Surrogate-model predictions for known or invented materials (not first-principles results)

ML-r²SCAN+rVV10 run on CeGaInLaTe4 (R-3m) finished: formation energy = -1.15 eV per atom